These calculated values have been blurred a little, so none is exact

According to approximate HSE06, Hf on Zr's site next to N on O's site in baddeleyite (ZrO2) has a thermodynamic charge transition level (+2/-1) from the valence band of 2.09 eV.